Machine-learning estimates, not calculations

We ran ML-estimated r2SCAN+rVV10 on Cu6Sn5(001) (C2/c) grown on tristrontium silicate (100) (P4/ncc) (remark: this method failed a lab check: work of separation) and found that its work of separation per unit area is 1.19 J/m². When the tin(100)–Ca-terminated calcium zirconate (010) interface is calculated with ML-estimated r2SCAN+rVV10 (remark: this method failed a lab check: a work of adhesion's change between two substrates), the interface separation energy is 0.69 J/m². We ran ML-estimated r2SCAN+rVV10 on titanium monoxide (201) (C2/m) grown on nickel monoaluminide (110) (Pm-3m) and found that its work of separation per unit area is 2.32 J/m². When AuSn(10-10) (P63/mmc) grown on titanium trialuminide (101) (I4/mmm) is calculated with ML-estimated r2SCAN+rVV10, the work of separation per unit area is 2.4 J/m². When the lanthanum(111)–corundum-structured alumina(0001) interface is calculated with ML-estimated r2SCAN+rVV10 (remark: this method failed a lab check: a work of adhesion's change between two substrates), the interface separation energy is 1.9 J/m². We ran ML-estimated r2SCAN+rVV10 on MgCu2(111) (Fd-3m) grown on yttrium diboride (10-11) (P6/mmm) and found that its work of separation per unit area is 2.88 J/m². We ran ML-estimated r2SCAN+rVV10 on the cadmium(0001)–barium oxide (110) interface (remark: this method failed a lab check: a work of adhesion's change between two substrates) and found that its interface separation energy is 0.88 J/m². We ran ML-estimated r2SCAN+rVV10 on Pm-3m HoHg(111) on I-42d CuPN2(100) (remark: this method failed a lab check: work of separation) and found that its work of separation per unit area is 3.77 J/m². We ran ML-estimated r2SCAN+rVV10 on Nb21S8(110) (I4/m) grown on Hf3AlN(001) (Cmcm) and found that its work of separation per unit area is 4.39 J/m². When tantalum(100) (Im-3m) grown on chromium germanium telluride (0001) (R-3) is calculated with ML-estimated r2SCAN+rVV10 (remark: this method failed a lab check: work of separation), the work of separation per unit area is 2.18 J/m². We ran ML-estimated r2SCAN+rVV10 on tungsten mononitride (0001) (P-6m2) grown on lead zirconate (011) (Pbam) (remark: this method failed a lab check: work of separation) and found that its work of separation per unit area is 2.27 J/m². When tin(110) (I41/amd) grown on iron monostannide (20-21) (P6/mmm) is calculated with ML-estimated r2SCAN+rVV10, the work of separation per unit area is 1.79 J/m². When TiW(100) (Fd-3m) [bcc (100)] grown on zirconium disilicide (010) (Cmcm) is calculated with ML-estimated r2SCAN+rVV10, the work of separation per unit area is 4.43 J/m². When Y(0001) on ZrC(001) (rock salt structure) is calculated with ML-estimated r2SCAN+rVV10 (remark: this method has passed no lab check, and failed one on pairs that react), the interface separation energy is 2.59 J/m². When titanium disilicide (010) (Fddd) grown on lithium(110) (Im-3m) is calculated with ML-estimated r2SCAN+rVV10, the work of separation per unit area is 1.81 J/m². When CaMg2As2(0001) (P-3m1) grown on gallium phosphide (111)A (F-43m) is calculated with ML-estimated r2SCAN+rVV10, the work of separation per unit area is 1.02 J/m². When hafnium nitride (100) (Fm-3m) grown on LiZn(111) (Fd-3m) is calculated with ML-estimated r2SCAN+rVV10, the work of separation per unit area is 1.51 J/m². We ran ML-estimated r2SCAN+rVV10 on pentatitanium trisilicide (10-10) (P63/mcm) grown on lead selenide (110) (Fm-3m) (remark: this method failed a lab check: work of separation) and found that its work of separation per unit area is 2.19 J/m². When titanium hydride (101) (I4/mmm) grown on zirconium(10-10) (P63/mmc) is calculated with ML-estimated r2SCAN+rVV10, the work of separation per unit area is 3.01 J/m². We ran ML-estimated r2SCAN+rVV10 on lanthanum hexaboride (111) (Pm-3m) grown on sodium telluride (110) (Fm-3m) (remark: this method failed a lab check: work of separation) and found that its work of separation per unit area is 0.65 J/m². We ran ML-estimated r2SCAN+rVV10 on C2/m Sb2AsS2(20-1) on I-42d CdSnAs2(100) and found that its work of separation per unit area is 0.25 J/m². We ran ML-estimated r2SCAN+rVV10 on molybdenum diboride (10-14) (R-3m) grown on cadmium(0001) (P63/mmc) and found that its work of separation per unit area is 1.78 J/m². When trititanium aluminide (10-10) (P63/mmc) grown on tin(100) (I41/amd) is calculated with ML-estimated r2SCAN+rVV10, the work of separation per unit area is 2.92 J/m². We ran ML-estimated r2SCAN+rVV10 on Pm-3m NbIr3(110) on R-3 CaSnO3(10-14) (remark: this method failed a lab check: work of separation) and found that its work of separation per unit area is 2.42 J/m². We ran ML-estimated r2SCAN+rVV10 on yttrium disilicide (001) (I41/amd) grown on PrCd(111) (Pm-3m) and found that its work of separation per unit area is 2.22 J/m². We ran ML-estimated r2SCAN+rVV10 on F-43m SiGe(110) on P-3m1 La2O2Se(0001) and found that its work of separation per unit area is 0.94 J/m². When the lithium(110)–molybdenum disilicide (101) interface is calculated with ML-estimated r2SCAN+rVV10 (remark: this method has passed no lab check, and failed one on pairs that react), the interface separation energy is 2.31 J/m². We ran ML-estimated r2SCAN+rVV10 on I4/mcm W2B(001) on Pnnm OsSb2(010) (remark: this method failed a lab check: work of separation) and found that its work of separation per unit area is 3.45 J/m². When SmRh(111) (Pm-3m) grown on germanium dioxide (01-11) (P3121) is calculated with ML-estimated r2SCAN+rVV10 (remark: this method failed a lab check: work of separation), the work of separation per unit area is 3.46 J/m². When the titanium nitride (001)–Pt-terminated PtCoO2(0001) interface is calculated with ML-estimated r2SCAN+rVV10 (remark: this method has passed no lab check, and failed one on pairs that react), the interface separation energy is 3.89 J/m². When ThIr5(0001) (P6/mmm) grown on ruthenium(0001) (P63/mmc) is calculated with ML-estimated r2SCAN+rVV10, the work of separation per unit area is 5.7 J/m². We ran ML-estimated r2SCAN+rVV10 on C2/m CuAl(10-1) on I41md NbP(101) and found that its work of separation per unit area is 2.69 J/m².